Note: every value here is a machine-learned estimate of the named method's result; none was calculated or measured. Some random noise has been added.

For a system consisting of zinc-blende GaSb containing O at a site normally held by Sb and the Pd-on-Ga substitution as nearest neighbours, the estimated HSE06 association energy (energy released on pairing, with all species neutral) is 0.8 eV.
Turning to the NiSi/SiGe(110) heterointerface hosting a single B interstitial (remark: an idealized interface), the estimated r2SCAN segregation energy (negative when the best interface site is more stable than a site inside the semiconductor) amounts to about -2.5 eV.
Property: cumulative binding energy; system: a vacant site bordered by one N and three Ge in substitutional positions in Si (remark: all defects neutral); estimated HSE06 value: 3.57 eV.
If estimated HSE06 is used for a complex of one vacancy and two C and two Be on adjoining lattice sites in silicon, the resulting total binding energy (energy released on assembling the neutral cluster from isolated neutral defects) is 4.13 eV.
For reference, the estimated r2SCAN best-site segregation energy (interface minus semiconductor interior) for the Ti/SiGe(110) heterointerface hosting a single Cl interstitial (remark: an idealized interface) is -3.6 eV.
Estimated r2SCAN predicts the relaxed separation energy per unit area for In(101) bonded to sinoite-type Si2N2O(010) with a sheet density of 4.7e14 N atoms per cm² in between (remark: not checked against measurements) to be 1.5 J/m².
Question: For Ge containing a single Zr interstitial attached to a complex of one vacancy and two Te on adjoining lattice sites (remark: all defects neutral), what is the interstitial trapping energy in estimated HSE06? Answer: about 2.35 eV.
Here the defect binding energy (pair and separate parts all uncharged, positive means bound) for the first-neighbour pair formed by the Ru interstitial and Sb on a host lattice site in germanium is given by estimated HSE06 as about 0.88 eV.
The estimated r2SCAN data give the energy of segregation (dopant at the optimal interface site minus dopant in the semiconductor) for Sb occupying one Si site at the boundary between SiGe(110) and a film of ErS (relaxed from COD 1527342) (remark: an idealized interface) as -2.02 eV.
Result for a complex of a vacancy on the Al sublattice and the Sb-on-Al substitution at nearest-neighbour separation in Al2O3 (R-3c) (remark: all defects neutral), estimated HSE06 level, defect-pair binding energy: 8.18 eV.
Applied to an extra C atom between lattice sites at the interface of Si(001) with an overlayer of amorphous Si0.7Ge0.3O2 (remark: an idealized interface; a learned potential made the glass), estimated r2SCAN gives the segregation energy (minimum dopant energy over interface sites minus its energy within the semiconductor) as about -0.6 eV.
Estimated r2SCAN | an extra O atom between lattice sites at the buried interface of Gd5Si3-covered Si(111) (remark: an idealized interface) | interfacial dopant segregation energy | -2.2 eV
Turning to interstitial Zn trapped by a monovacancy with one Ga substituted in its first shell in Ge (Fd-3m), the estimated HSE06 interstitial detachment energy (cost of moving the added interstitial far from the cluster, all species neutral) amounts to about 3.8 eV.
In the case of the nearest-neighbour pair of an interstitial Ti atom and Pd at an interstitial site in hafnon, HfSiO4, the pair binding strength (energy by which the neutral pair lies below its separate neutral constituents) from estimated HSE06 is 1.9 eV.
Checked the estimated HSE06 binding energy (drop in energy from two distant neutral defects to one neutral pair) for H substituting for Si and interstitial Cu on neighbouring sites in SiGe and got 2.7 eV.
Evaluating the interface segregation energy for an extra Zr atom between lattice sites at an interface site in the RhSb/Si(001) stack (remark: an idealized interface) with estimated r2SCAN gives -3.0 eV.
